Q: What does ML-r2SCAN with HSE06's shift give for a-In$_{0.39}$W$_{0.35}$Al$_{0.14}$Ga$_{0.12}$O$_{2.025}$ (remark: a learned potential made the glass; this method failed a lab check)?
A: The estimated Tauc-plot optical bandgap is 4.04 eV.

Q: What does ML-r2SCAN with HSE06's shift give for a-Al$_{0.59}$Ti$_{0.33}$Zn$_{0.08}$O$_{1.625}$ (remark: a learned potential made the glass; this method failed a lab check)?
A: The estimated Tauc-plot optical bandgap is 4.32 eV.

Task: estimate the ML-r2SCAN with HSE06's shift result for amorphous Zr36Sb36Se28 (remark: a learned potential made the glass; this method failed a lab check).
Answer: estimated Tauc-plot optical bandgap 1.60 eV

Q: What does ML-r2SCAN with HSE06's shift give for a-La$_{0.92}$Zn$_{0.08}$O$_{1.46}$ (remark: a learned potential made the glass; this method failed a lab check)?
A: The estimated Tauc-plot optical bandgap is 4.73 eV.